Crystal; Symmetry; Case; Theory; Defect formation energy [eV]
tetragonal As₂GaPd₇Te₂; #139; neutral gallium-site vacancy, under gallium-rich conditions; ML-DFT-LDA; 2.8